Surrogate-model predictions

formula	functional	remark	work of separation (WoS) [J m-2]
CuAl(001) (C2/m)/magnesium stannide (110) (Fm-3m)	ML-r²SCAN+rVV10	this method failed a lab check: work of separation	1.76
scandium monosilicide (010) (Cmcm)/Sb₂AsS₂(20-1) (C2/m)	ML-r²SCAN+rVV10	this method failed a lab check: work of separation	1.29